tetragonal Tl₂GeTe₄ (I4̄) by ML-HSE06 with spin-orbit coupling where it matters, averaged at 300 K, over all directions => HSE06 mean hole effective mass mh* 0.42 m_e
orthorhombic SrSn₂Te₃ (Pcca) by ML-r²SCAN+rVV10 => hole eff. mass 0.37 m_e